The numbers that follow are not calculations or measurements: all are machine-learned estimates of what the specified method would give. Some random noise has been added.

The pair binding strength (energy by which the neutral pair lies below its separate neutral constituents) that ML-estimated HSE06 assigns to interstitial vanadium next to Se substituting for O in ZnO (P63mc) is about -0.29 eV.
Density functional theory with ML-estimated r2SCAN puts the work of separation (relaxed separated slabs minus the joined interface, per unit area, with the impurity on its preferred side) for the NiAl(110)/BeAl2O4(100) (olivine structure) interface with 5.2e14 F atoms per square centimetre (remark: not checked against measurements) at 1.2 J/m².
The ML-estimated r2SCAN functional places the dopant segregation energy for As occupying one Si site at the interface that SiGe(001) forms with amorphous Dy0.9Si0.1O1.55 (remark: an idealized interface; a learned potential made the glass) at -0.6 eV.
The ML-estimated r2SCAN best-site segregation energy (interface minus semiconductor interior) for amorphous Al0.6Si0.4O1.7 on Si(001) with interstitial Nb at the interface (remark: an idealized interface; a learned potential made the glass) is -0.09 eV.
The ML-estimated r2SCAN+rVV10 number for the interfacial work of separation of a film of Ru(0001) on TiO2(110) (rutile structure) with F at a coverage of 0.83 ML at the interface (remark: this method failed a lab check: a work of adhesion's change between two substrates) is 0.47 J/m2.
Evaluating the pairwise binding energy for SiGe, ordered as zinc blende (the real alloy is random) with the C_i defect sitting right next to substitutional Pt on the Ge site (remark: all defects neutral) with ML-estimated HSE06 gives 1.08 eV.
For an interstitial Ru atom at the Si(111) face beneath a layer of Hf5Ge3 (remark: an idealized interface), we find the ML-estimated r2SCAN interface segregation energy (referenced to the dopant inside the semiconductor, negative if the best interface site attracts it) to be about -2.8 eV.
ML-estimated HSE06 pair binding energy (energy of the isolated neutral defects minus that of the neutral pair) for a complex of one Zr atom in an interstitial position and Se occupying one O site at nearest-neighbour separation in Y2O3 (Ia-3): about 0.4 eV.
